Surrogate-model predictions

With surrogate r²SCAN+rVV10, we obtain for the Nb5N6(0001) [P6_3/mcm]/PtIn2(111) [Fm-3m] interface a W_sep of 2 J/m^2.
Calculations on the CaAg(010) [Cmcm]/CaCrO4(100) [I4_1/amd] interface with surrogate r²SCAN+rVV10 (remark: this method failed a lab check: work of separation) yield a W_sep of 1.8 J/m^2.
With surrogate r²SCAN+rVV10, we obtain for the MoO2(100) [P4_2/mnm]/CuAl2(110) [I4/mcm] interface a W_sep of 2.5 J/m^2.
With surrogate r²SCAN+rVV10, we obtain for the Ti3AlC(100) [Pm-3m]/YSb(100) [Fm-3m] interface a W_sep of 1.6 J/m^2.
With surrogate r²SCAN+rVV10, we obtain for Im-3m Cs(110) on R-3m KTbS2(10-14) (remark: this method failed a lab check: work of separation) a W_sep of 0.6 J/m^2.
Calculations on Pm-3m Pd3Sn(111) on P-3m1 MgCl2(0001) with surrogate r²SCAN+rVV10 (remark: this method failed a lab check: work of separation) yield a W_sep of 0.3 J/m^2.
With surrogate r²SCAN+rVV10, we obtain for the LiTl(111) [Pm-3m]/ThRh3(100) [Pm-3m] interface a W_sep of 3.1 J/m^2.
With surrogate r²SCAN+rVV10, we obtain for the TbMg(110) [Pm-3m]/PrHg(100) [Pm-3m] interface a W_sep of 2 J/m^2.
Calculations on the TaON(111) [P2_1/c]/BiCuS2(001) [Pnma] interface with surrogate r²SCAN+rVV10 yield a W_sep of 0.8 J/m^2.
Calculations on the LiTl(111) [Pm-3m]/PtCoO2(0001) [R-3m] interface with surrogate r²SCAN+rVV10 yield a W_sep of 3.8 J/m^2.
With surrogate r²SCAN+rVV10, we obtain for the AlTi4N3(0001) [P6_3/mmc]/ZrTe5(010) [Cmcm] interface a W_sep of 2.1 J/m^2.
With surrogate r²SCAN+rVV10, we obtain for F-43m ScNiSb(110) on P21/c Ba2TiO4(10-1) a W_sep of 1.5 J/m^2.
With surrogate r²SCAN+rVV10, we obtain for the YSi(010) [Cmcm]/ZnS(10-10) [P6_3mc] [4H polytype] interface (remark: this method failed a lab check: work of separation) a W_sep of 1.6 J/m^2.
With surrogate r²SCAN+rVV10, we obtain for the TiGa3(001) [I4/mmm]/LaNi2(111) [Fd-3m] interface a W_sep of 2.3 J/m^2.
With surrogate r²SCAN+rVV10, we obtain for P63/mmc MnAs(10-10) on P6/mmm TaB2(10-11) a W_sep of 1.6 J/m^2.
Calculations on the HfH2(112) [I4/mmm]/Ru(10-10) [P6_3/mmc] interface with surrogate r²SCAN+rVV10 yield a W_sep of 3.7 J/m^2.